Estimates for ideal, clean interfaces

We ran ML-r²SCAN+rVV10 on cubic YAg(110) on top of tetragonal RuIn3(101) (remark: this method failed a lab check: work of separation) and found that its W_sep is 2.28 J/m².

When hexagonal AlB2(10-12) on top of TaN(10-10) [P-6m2] is calculated with ML-r²SCAN+rVV10, the W_sep is 2.53 J/m².

When tetragonal Pd4S(001) on top of cubic RuAl(111) is calculated with ML-r²SCAN+rVV10, the W_sep is 4.73 J/m².

We ran ML-r²SCAN+rVV10 on hexagonal Mg(10-11) on top of cubic SrTiO3(110) (remark: this method failed a lab check: work of separation) and found that its W_sep is 1.18 J/m².

We ran ML-r²SCAN+rVV10 on cubic TaN(100) on top of orthorhombic PdP2O6(010) (remark: this method failed a lab check: work of separation) and found that its W_sep is 1.63 J/m².

We ran ML-r²SCAN+rVV10 on cubic PrPt2(100) on top of cubic Cu(100) and found that its W_sep is 2.95 J/m².

When tetragonal NbIr(100) on top of monoclinic TaS3(10-1) is calculated with ML-r²SCAN+rVV10, the W_sep is 2.3 J/m².

When orthorhombic LaRh(001) on top of cubic MgAl2O4(100) is calculated with ML-r²SCAN+rVV10 (remark: this method failed a lab check: work of separation), the W_sep is 2.47 J/m².